Surrogate-model predictions

Q: What does estimated HSE06 give for the +3 state of interstitially diffusing In in ZnSe in F-43m (zinc-blende)?
A: The kinetic barrier to long-range diffusion is 1.28 eV.

Q: What does ML-HSE06 give for the nearest-neighbour pair of S substituting for O and Hf at a site normally held by Zr in monoclinic ZrO2 (remark: shallow levels aren't counted)?
A: The location of ε(0/-1) above the valence band edge is 5.07 eV.

Task: estimate the ML-predicted HSE06 result for Cl on the N sublattice next to B at a site normally held by Al in wurtzite AlN in P63mc.
Answer: binding energy for B_Al(0) + Cl_N(+2) → B_Al–Cl_N(+2) 1.22 eV

Task: estimate the estimated HSE06 result for the first-neighbour pair formed by a single N interstitial and the B_Si substitutional defect in 4H-SiC.
Answer: binding energy of the pair in charge state -2 0.38 eV

Q: What does ML-predicted HSE06 give for H_i(-1) in GeO2 (α-quartz)?
A: The activation energy for migration is 0.71 eV.

Q: What does ML-predicted HSE06 give for a complex of a single Sn atom replacing Si and one Au atom in place of a host Si atom at nearest-neighbour separation in Si-I?
A: The binding energy for Au_Si(0) + Sn_Si(0) → Au_Si–Sn_Si(0) is 0.22 eV.

Q: What does ML-estimated HSE06 give for the 1NN complex of C on the N sublattice with a single Sc atom replacing B in bulk hexagonal BN?
A: The complex binding energy with E_F at the valence band's top is 1.04 eV.

Q: What does ML-r2SCAN give for substitutional C on the O sublattice diffusing with a O vacancy with charge 0 in Y3Al5O12 (garnet)?
A: The migration energy is 2.12 eV.

Q: What does ML-predicted HSE06 give for a carbon interstitial beside substitutional germanium on the scandium sublattice in bixbyite Sc2O3 (remark: shallow levels aren't counted)?
A: The transition level above valence band (-1/-3) is 4.6 eV.

Q: What does ML-estimated HSE06 give for Fe on Sn's site next to interstitial N in litharge-type SnO?
A: The binding energy (positive if they attract) (Fermi level at the valence band's top) is 0.23 eV.

Q: What does estimated HSE06 give for the Mg_Ga-V_Ga complex in wurtzite GaN?
A: The binding energy (positive if they attract) (Fermi level at the valence band's top) is 1.01 eV.

Q: What does estimated HSE06 give for Al on In's site next to K on In's site in zinc-blende InP?
A: The energy gain upon Al_In(0) + K_In(-1) → Al_In–K_In(-1) is 0.32 eV.

Task: estimate the ML-predicted HSE06 result for the Fe_Si-H_i complex in beta-Si3N4 in P63/m.
Answer: binding energy (positive if they attract) (Fe_Si(-1) + H_i(+1) → Fe_Si–H_i(0)) 1.09 eV

Q: What does ML-HSE06 give for the F_O-Mn_i pair in rock-salt MgO (remark: shallow levels aren't counted)?
A: The transition level above valence band (+1/0) is 5.35 eV.

Q: What does surrogate HSE06 give for the Zn_Ge-Fe_i complex in diamond-cubic Ge in Fd-3m?
A: The binding energy for E_F pinned at the conduction band's bottom is 0.55 eV.

Task: estimate the surrogate HSE06 result for a complex of substitutional Hf on the C sublattice and a C_i interstitial in diamond.
Answer: binding energy with pair and constituents neutral 2.34 eV

Q: What does ML-estimated HSE06 give for the first-neighbour pair formed by substitutional As on the Hf site and one N atom in an interstitial position in ferroelectric orthorhombic HfO2?
A: The binding energy (positive if they attract) (As_Hf(+1) + N_i(+1) → As_Hf–N_i(+2)) is 0.75 eV.

Q: What does estimated HSE06 give for interstitial Na directly beside Fe occupying one Zn site in wurtzite ZnO?
A: The E_B (neutral) is 0.11 eV.

Task: estimate the surrogate HSE06 result for a nearest-neighbor pair of a vacancy on the P site and a F atom occupying a P site in zinc-blende GaP in F-43m.
Answer: fixed-charge binding energy (q = -3) 0.75 eV

Q: What does surrogate r2SCAN give for mobile interstitial Pd in charge state +2 in BAs (zinc-blende)?
A: The migration energy is 1.56 eV.

Task: estimate the ML-HSE06 result for the Cd interstitial in charge state +1 in SiGe in F-43m (ordered zinc-blende).
Answer: kinetic barrier to long-range diffusion 0.78 eV

Task: estimate the estimated HSE06 result for a complex of the Ge-on-Zn substitution and the Si-on-Zn substitution at nearest-neighbour separation in crystalline InGaZnO4, with Ga and Zn ordered in rows (remark: shallow levels aren't counted).
Answer: ε(+4/+2) − E_V 2.84 eV

Q: What does estimated HSE06 give for one Mo atom in place of a host Sr atom and the Na_Sr substitutional defect on neighbouring sites in tetragonal SrTiO3?
A: The fixed-charge binding energy for Mo_Sr(+2) + Na_Sr(-1) → Mo_Sr–Na_Sr(+1) is 0.06 eV.

Q: What does ML-estimated HSE06 give for interstitial W atoms with charge +2 in Ga2O3 in C2/m (β-phase)?
A: The migration energy is 1.35 eV.